Estimated by a model fitted to DFT

Crystal, Functional, Remark, Work of separation [J m-2]
Pm-3m ErMg(100) on R-3m Ba3V2O8(01-12), ML-estimated r²SCAN+rVV10, this method failed a lab check: work of separation, 1.33
P-62m TaN(10-10) on Fm-3m RbBr(110), ML-estimated r²SCAN+rVV10, this method failed a lab check: work of separation, 0.74
Ia-3 Ho2O3(110) on P21/m HfSe3(001), ML-estimated r²SCAN+rVV10, -, 0.47
rhombohedral IrF3 (01-12) on a monoclinic ScTaO4 (010) substrate, ML-estimated r²SCAN+rVV10, -, 1.68
hexagonal LaGa2 (0001) on a δ-Ni2Si (101) substrate, ML-estimated r²SCAN+rVV10, -, 2.92
bcc K (110) on a γ′-Cu3Al (100) substrate, ML-estimated r²SCAN+rVV10, -, 1.09
hexagonal LaGa2 (0001) on a hexagonal MoN (11-20) substrate, ML-estimated r²SCAN+rVV10, -, 2.7
Fm-3m NdTe(100) on P6/mmm HfB2(10-11), ML-estimated r²SCAN+rVV10, -, 1.89
Pmn21 WTe2(001) on P63/mmc NiSb(0001), ML-estimated r²SCAN+rVV10, -, 1.39
P63/mmc Ti2InN(0001) on Fm-3m DyH2(111), ML-estimated r²SCAN+rVV10, -, 2.51
cubic BaO (100) on a rhombohedral RbNdS2 (10-11) substrate, ML-estimated r²SCAN+rVV10, -, 0.33
orthorhombic Pt3Ge2 (101) on a SiO2 (100) (I-42d) substrate, ML-estimated r²SCAN+rVV10, this method failed a lab check: work of separation, 1.61
R-3m Ti5Al2C3(0001) on R-3m MgCN2(01-12), ML-estimated r²SCAN+rVV10, this method failed a lab check: work of separation, 1.68
cubic HoTl (110) on a tetragonal Hf3Te2 (001) substrate, ML-estimated r²SCAN+rVV10, -, 0.92
C15 HfMo2 (111) on a delafossite PtCoO2 (0001) substrate, ML-estimated r²SCAN+rVV10, -, 6.97
bcc Cs (100) on a tetragonal BaZrN2 (001) substrate, ML-estimated r²SCAN+rVV10, this method failed a lab check: work of separation, 0.24
Fm-3m CrN(100) on I-42d MgSiAs2(101), ML-estimated r²SCAN+rVV10, -, 1.03
cubic Ir (111) on a C15 NdPt2 (110) substrate, ML-estimated r²SCAN+rVV10, -, 3.8
1T-PdTe2 (0001) on a monoclinic As2Te3 (001) substrate, ML-estimated r²SCAN+rVV10, this method failed a lab check: work of separation, 0.4
rhombohedral KBrO3 (11-20) on a tetragonal AgGaS2 (110) substrate, ML-estimated r²SCAN+rVV10, -, 0.46
orthorhombic BaZnF4 (010) on a tetragonal BiOI (001) substrate, ML-estimated r²SCAN+rVV10, -, 0.18
cubic BaMoO3 (100) on a cubic SnF3 (100) substrate, ML-estimated r²SCAN+rVV10, this method failed a lab check: work of separation, 1.85
tetragonal LaOCl (001) on a rhombohedral LiRhO2 (10-14) substrate, ML-estimated r²SCAN+rVV10, -, 0.53
orthorhombic YGe (010) on a bcc Cr (100) substrate, ML-estimated r²SCAN+rVV10, -, 2.27